Machine-learning estimates, not calculations

| Compound | Functional | Work of separation [J/m²] |
|---|---|---|
| Zr3Te(110)/NbAu2(10-11) | ML-estimated r2SCAN+rVV10 | 3.8 |